Surrogate-model predictions

compound  space group  system  theory  migration barrier [eV]
rutile tin dioxide  -  N_{i} diffusion, charge state -3  ML-r2SCAN meta-GGA  1.57
rhombohedral yttrium oxyfluoride  -  Fe_{i} diffusion, charge state +2  estimated r2SCAN meta-GGA  2.21
wurtzite beryllium oxide  -  P_{i} diffusion, charge state +1  estimated r2SCAN meta-GGA  1.77
magnesium oxide  -  V_{Mg}-mediated Sr_{Mg} diffusion, charge state -2  ML-predicted r2SCAN meta-GGA  2.45
α-quartz silica  -  Cu_{i} diffusion, charge state +2  ML-predicted r2SCAN meta-GGA  0.15
bixbyite yttrium oxide  -  V_{Y}-mediated Ni_{Y} diffusion, charge state -2  estimated r2SCAN meta-GGA  2.51
tetragonal zirconia  -  Fe_{i} diffusion, charge state 0  ML-estimated HSE06 hybrid DFT  1.59
ZnTe  F-43m  Ag migration by the vacancy mechanism, zinc-blende, on Zn's site, paired with a vacancy of Zn, charge -3  ML-estimated r2SCAN meta-GGA  1.32
HfO2  Pca21  As migration by the vacancy mechanism, polar orthorhombic, on O's site, paired with a vacancy of O, charge -1  ML-r2SCAN meta-GGA  3
tetragonal tin monoxide  -  V_{O}-mediated C_{O} diffusion, charge state -2  estimated HSE06 hybrid DFT  2.56
rhombohedral lithium tantalate  -  Co_{i} diffusion, charge state +1  surrogate r2SCAN meta-GGA  1.43
θ-alumina  -  V_{O}-mediated Br_{O} diffusion, charge state +1  ML-predicted r2SCAN meta-GGA  4.28
germanium  -  Ta_{i} diffusion, charge state +2  ML-predicted r2SCAN meta-GGA  1.72
zircon-type ZrSiO4  -  Pt_{i} diffusion, charge state +2  surrogate r2SCAN meta-GGA  1.14
4H-silicon carbide  -  V_{Si}-mediated Sn_{Si} diffusion, charge state -1  surrogate r2SCAN meta-GGA  3.79
gallium antimonide  -  Ru_{i} diffusion, charge state +2  ML-predicted HSE06 hybrid DFT  1.12
TiO2  I41/amd  P migration by the vacancy mechanism, anatase, on Ti's site, paired with a vacancy of Ti, charge -3  surrogate r2SCAN meta-GGA  2.65
diamond-cubic carbon  -  V_{C}-mediated Re_{C} diffusion, charge state 0  estimated r2SCAN meta-GGA  7.71
titanium nitride  -  V_{N}-mediated Zn_{N} diffusion  ML-predicted r2SCAN meta-GGA  3.53
WSe2  P63/mmc  La migration by the interstitial mechanism, bulk 2H, charge +3  estimated HSE06 hybrid DFT  1.6
gallium phosphide  -  Co_{i} diffusion, charge state +1  ML-estimated r2SCAN meta-GGA  0.64
zinc oxide  -  interstitial vanadium diffusion, charge state +1  ML-predicted r2SCAN meta-GGA  1.13
zinc-blende ZnS  -  I_{i} diffusion, charge state +3  estimated r2SCAN meta-GGA  1.15
BAs  F-43m  Re migration by the vacancy mechanism, zinc-blende, on B's site, paired with a vacancy of B, charge +1  ML-estimated HSE06 hybrid DFT  4.07
LaAlO3  R-3c  W migration by the interstitial mechanism, rhombohedral, charge +4  ML-estimated HSE06 hybrid DFT  2.47
bixbyite indium oxide  -  Ru_{i} diffusion, charge state 0  surrogate r2SCAN meta-GGA  1.58
bcc tantalum  -  V_{Ta}-mediated F_{Ta} diffusion  ML-estimated r2SCAN meta-GGA  1.04
Ni  Fm-3m  Ca migration by the vacancy mechanism, fcc, on Ni's site, paired with a vacancy of Ni  estimated r2SCAN meta-GGA  1.52
fluorite-type calcium fluoride  -  Au_{i} diffusion, charge state -1  ML-r2SCAN meta-GGA  1.08
aluminum nitride  -  Ti_{i} diffusion, charge state 0  ML-estimated r2SCAN meta-GGA  2.08
GaAs  F-43m  Hf migration by the interstitial mechanism, zinc-blende, charge +2  surrogate HSE06 hybrid DFT  1.77
Si  Fd-3m  Pt migration by the vacancy mechanism, diamond-cubic, on Si's site, paired with a vacancy of Si, charge 0  ML-HSE06 hybrid DFT  1.5